Surrogate-model predictions

compound; method; remark; work of separation W_sep [J/m^2]
Nb (100) [Im3̄m]/InF₃ (112̄0) [R3̄c] interface; ML-r²SCAN+rVV10; this method failed a lab check: work of separation; 2.83
Pnma Pt2Ge3(100) on P6322 SrTa4O11(10-12); ML-r²SCAN+rVV10; this method failed a lab check: work of separation; 1.14